Predictions of a model fitted to DFT for materials that may not exist (not simulated directly).

- Si(110) [Fd-3m] with a KMgF$_{3}$(100) [Pm-3m] overlayer, fit 4: ML-r2SCAN+rVV10 with HSE06 band edges valence offset (film less substrate) -4.95 eV
- SrTiO$_{3}$(110) [Pm-3m] with a HfS$_{2}$(0001) [P-3m1] overlayer: ML-r2SCAN+rVV10 with HSE06 band edges valence offset (film less substrate) 0.31 eV
- La$_{2}$SiO$_{5}$(010) [P2$_{1}$/c] with a Ba$_{2}$ZnAs$_{2}$(110) [Ibam] overlayer: ML-r2SCAN+rVV10 with HSE06 band edges valence offset (film less substrate) 4.05 eV
- Fm-3m KF(100) on Pnma GeSe(100): ML-r2SCAN+rVV10 with HSE06 band edges valence offset (film less substrate) -3.38 eV
- BaTiO$_{3}$(11-20) [R3m] with a BiOI(001) [P4/nmm] overlayer: ML-r2SCAN+rVV10 with HSE06 band edges valence offset (film less substrate) 0.03 eV
- SrO(100) [Fm-3m] with a RbTmO$_{2}$(10-14) [R-3m] overlayer: ML-r2SCAN+rVV10 with HSE06 band edges (remark: 4f levels left out) valence offset (film less substrate) -0.15 eV
- TiPtSn(100) [F-43m] with a ThCl$_{4}$(100) [I4$_{1}$/amd] overlayer: ML-r2SCAN+rVV10 with HSE06 band edges valence offset (film less substrate) -3.58 eV
- P21/m Zn3Mo2O9(10-2) on Pnnm FeAs2(101): ML-r2SCAN+rVV10 with HSE06 band edges valence offset (film less substrate) -2.31 eV
- Fddd Ag2SO4(111) on R-3 CrCl3(0001): ML-r2SCAN+rVV10 with HSE06 band edges valence offset (film less substrate) 2.23 eV
- MoS$_{2}$(0001) [P6$_{3}$/mmc] with an AgBr(100) [Fm-3m] overlayer, fit 2: ML-r2SCAN+rVV10 with HSE06 band edges valence offset (film less substrate) 0.00 eV
- C2/m Gd3BiO3(100) on I-42d CdSnP2(100): ML-r2SCAN+rVV10 with HSE06 band edges (remark: 4f levels left out) valence offset (film less substrate) 1.31 eV
- P-421m BaSe3(001) on P2/c ZnWO4(010): ML-r2SCAN+rVV10 with HSE06 band edges valence offset (film less substrate) 1.62 eV
- GaAs(111)B [F-43m] with a PbBr$_{2}$(001) [Pnma] overlayer: ML-r2SCAN+rVV10 with HSE06 band edges valence offset (film less substrate) -2.31 eV
- SrTiO$_{3}$(100) [Pm-3m] with a SiGe(110) [F-43m] overlayer: ML-r2SCAN+rVV10 with HSE06 band edges valence offset (film less substrate) 2.93 eV
- R-3m LiRhO2(0001) on P21/m HfS3(001): ML-r2SCAN+rVV10 with HSE06 band edges valence offset (film less substrate) 0.58 eV
- Al$_{5}$C$_{3}$N(0001) [P6$_{3}$/mmc] with an Ag$_{2}$SeO$_{4}$(001) [Fddd] overlayer: ML-r2SCAN+rVV10 with HSE06 band edges valence offset (film less substrate) -1.32 eV
- Bi$_{2}$Te$_{2}$S(0001) [R-3m] with a Si$_{3}$N$_{4}$(10-10) [P31c] overlayer: ML-r2SCAN+rVV10 with HSE06 band edges valence offset (film less substrate) -1.04 eV
- RuAs$_{2}$(010) [Pnnm] with a GaN(110) [F-43m] overlayer, fit 3: ML-r2SCAN+rVV10 with HSE06 band edges valence offset (film less substrate) -1.16 eV
- InTaO$_{4}$(110) [P2/c] with a PbS(100) [Fm-3m] overlayer: ML-r2SCAN+rVV10 with HSE06 band edges valence offset (film less substrate) 3.29 eV
- SnO$_{2}$(110) [P4$_{2}$/mnm] with a CdCl$_{2}$(0001) [R-3m] overlayer, fit 2: ML-r2SCAN+rVV10 with HSE06 band edges valence offset (film less substrate) 0.22 eV
- Ba$_{5}$Sb$_{4}$(100) [Cmce] with a CsCuO(110) [Cmcm] overlayer: ML-r2SCAN+rVV10 with HSE06 band edges valence offset (film less substrate) -0.42 eV
- LaOF(101) [P4/nmm] with a CaMg$_{2}$As$_{2}$(0001) [P-3m1] overlayer: ML-r2SCAN+rVV10 with HSE06 band edges valence offset (film less substrate) 3.54 eV
- Pnna SnWO4(110) on P4/nmm TmOI(001): ML-r2SCAN+rVV10 with HSE06 band edges (remark: 4f levels left out) valence offset (film less substrate) 0.27 eV
- AgAlTe$_{2}$(101) [I-42d] with a GeTe(11-20) [R3m] overlayer: ML-r2SCAN+rVV10 with HSE06 band edges valence offset (film less substrate) 0.66 eV